{"compound": "a-Nb0.9Zr0.1O2.45/InP heterojunction", "method": "ML-r2SCAN with hybrid band edges", "remark": "a learned potential made the glass; this method failed a lab check", "electron tunneling barrier [eV]": 1.29}